Estimates, from a fitted model

Columns: ML-estimated maximum zone-centre phonon frequency [cm⁻¹]; ML-estimated incompressibility [GPa]; ML-estimated mean atomic volume [Å³]; ML-estimated shear modulus [GPa]
WS0.98Te0.02Se 420 58 19.1 41.0
NaAg3(IrO3)2 670 120 13.1 30.1
Co2MoS6 480 67 16.5 44.5
TlCrO2 560 120 13.3 51
GdGa3(CO3)4 1500 110 11.4 40.2
LiGdCs2Cl6 280 23 29 11.6
BaAgF3 370 57 17.3 17.7
Rb2RuF6 600 24 16.6 12.4